Sr-Cu-Pt-Au compound Sr2Cu3PtAu4 (R-3m, #166) | ML-r2SCAN | plasma energy ħω_p 4.29 eV
cesium silver tantalum selenide (CsAg2TaSe4) (Ama2, #40) | ML-r2SCAN+rVV10 | compression modulus 18.5 GPa
calcium neodymium vanadium germanide (CaNd2V3Ge9) (Fmm2, #42), (111) face | ML-r2SCAN | surface energy per unit area 1.07 J m⁻²
iron thallium fluoride (FeTlF6) (R-3, #148), (0001) face, from the bulk band edges | ML-r2SCAN+U | IP 10.67 eV